At the ML-r²SCAN level, SnVTi (P6/mmm, hexagonal) shows a cell volume per atom of 18 A^3/atom.

According to ML-PBEsol, Y3P2S (Immm, orthorhombic) has a cell volume per atom of 22 A^3/atom.

At the ML-r²SCAN+rVV10 level, C10H13N3O6 (P1) shows a cell volume per atom of 8.7 A^3/atom.

According to ML-r²SCAN, Na2UO2Se2 (C2/m) has a cell volume per atom of 21 A^3/atom.

At the ML-r²SCAN level, NbAc4Cs2NO12 (P2_1/c, monoclinic) shows a cell volume per atom of 18 A^3/atom.

According to ML-r²SCAN, Ir15Co2Ag15S32 (P2/m, monoclinic) has a cell volume per atom of 19 A^3/atom.

According to ML-r²SCAN, MoCr2 (C2/m, monoclinic) has a cell volume per atom of 13 A^3/atom.

According to ML-r²SCANh, PtFeZnHfO6 (P6_3/mmc, hexagonal) has a cell volume per atom of 12 A^3/atom.